Approximate values from a learned model (not calculations)

We ran ML-r2SCAN + SOC on Ac$_6$La$_4$W$_5$N$_{20}$ in P$\bar{1}$, No. 2 and found that its VB spin-splitting coefficient α is 0.000 eV Å. We ran ML-r2SCAN + SOC on KTl$_2$TaSe$_4$ in I$\bar{4}$2m, No. 121 and found that its VB spin-splitting coefficient α is 0.279 eV Å. When Rb2NaY3Mg3Te9 in P21 is calculated with ML-r2SCAN + SOC, the VB spin-splitting coefficient α is 0.122 eV Å. We ran ML-r2SCAN + SOC on MgZrPt$_2$Sb$_2$ in I$\bar{4}$2d, No. 122 and found that its VB spin-splitting coefficient α is 0.274 eV Å. When SrCd(CO3)2 in R-3 is calculated with ML-r2SCAN + SOC, the VB spin-splitting coefficient α is 0.000 eV Å. When Sr5GeP2 in P212121 is calculated with ML-r2SCAN + SOC, the VB spin-splitting coefficient α is 0.114 eV Å. We ran ML-r2SCAN + SOC on NdBeBO$_4$ in I4cm, No. 108 and found that its VB spin-splitting coefficient α is 0.088 eV Å. We ran ML-r2SCAN + SOC on LaScO$_3$ in Pnma, No. 62 and found that its VB spin-splitting coefficient α is 0.000 eV Å. We ran ML-r2SCAN + SOC on KSrVS$_4$ in P2$_1$/m, No. 11 and found that its VB spin-splitting coefficient α is 0.000 eV Å. We ran ML-r2SCAN + SOC on NH3SO3 in Pbca and found that its VB spin-splitting coefficient α is 0.000 eV Å. We ran ML-r2SCAN + SOC on KAg$_2$Sb$_3$Te$_3$Se$_3$ in P$\bar{1}$, No. 2 and found that its VB spin-splitting coefficient α is 0.000 eV Å. When RbHg$_2$LuF$_6$ in I4/m, No. 87 is calculated with ML-r2SCAN + SOC, the VB spin-splitting coefficient α is 0.000 eV Å. We ran ML-r2SCAN + SOC on Ba$_2$HgSbN in Cmc2$_1$, No. 36 and found that its VB spin-splitting coefficient α is 0.537 eV Å. We ran ML-r2SCAN + SOC on KNaSeCl$_6$ in P1, No. 1 and found that its VB spin-splitting coefficient α is 0.090 eV Å. We ran ML-r2SCAN + SOC on Ca$_2$SnGeO$_6$ in I4/mcm, No. 140 and found that its VB spin-splitting coefficient α is 0.000 eV Å. When RaMgSe$_2$ in Pnma, No. 62 is calculated with ML-r2SCAN + SOC, the VB spin-splitting coefficient α is 0.000 eV Å. When Si(SbO$_4$)(OH) in C2/c, No. 15 is calculated with ML-r2SCAN + SOC, the VB spin-splitting coefficient α is 0.000 eV Å. When Na$_2$CrO$_4$ in Cmcm, No. 63 is calculated with ML-r2SCAN + SOC, the VB spin-splitting coefficient α is 0.000 eV Å. When RbAcSiS4 in P2_1/m is calculated with ML-r2SCAN + SOC, the VB spin-splitting coefficient α is 0.000 eV Å. When K$_4$Zr$_3$Te$_{16}$ in C2/c, No. 15 is calculated with ML-r2SCAN + SOC, the VB spin-splitting coefficient α is 0.000 eV Å. We ran ML-r2SCAN + SOC on Ba$_2$GeS$_2$Se$_2$ in P2$_1$/m, No. 11 and found that its VB spin-splitting coefficient α is 0.000 eV Å. When BaAlTaO$_5$ in C2/c, No. 15 is calculated with ML-r2SCAN + SOC, the VB spin-splitting coefficient α is 0.000 eV Å. We ran ML-r2SCAN + SOC on minrecordite (CaZn(CO$_3$)$_2$) and found that its VB spin-splitting coefficient α is 0.000 eV Å. We ran ML-r2SCAN + SOC on PbZrO$_4$ in I4$_1$/a, No. 88 and found that its VB spin-splitting coefficient α is 0.000 eV Å. We ran ML-r2SCAN + SOC on ZnZrO3 in R-3 and found that its VB spin-splitting coefficient α is 0.000 eV Å. We ran ML-r2SCAN + SOC on ZnP$_2$ in P2$_1$/c, No. 14 and found that its VB spin-splitting coefficient α is 0.000 eV Å. We ran ML-r2SCAN + SOC on Na2K3H5 in C2/m and found that its VB spin-splitting coefficient α is 0.000 eV Å. When HgSiN$_2$ in I$\bar{4}$2d, No. 122 is calculated with ML-r2SCAN + SOC, the VB spin-splitting coefficient α is 0.242 eV Å. We ran ML-r2SCAN + SOC on CdMg$_3$Br$_8$ in R$\bar{3}$m, No. 166 and found that its VB spin-splitting coefficient α is 0.000 eV Å. When Ba$_2$BiVTe$_6$ in P1, No. 1 is calculated with ML-r2SCAN + SOC, the VB spin-splitting coefficient α is 0.411 eV Å. When YBe3As3 in R-3 is calculated with ML-r2SCAN + SOC, the VB spin-splitting coefficient α is 0.000 eV Å. We ran ML-r2SCAN + SOC on RbScSe$_2$ in R$\bar{3}$m, No. 166 and found that its VB spin-splitting coefficient α is 0.000 eV Å.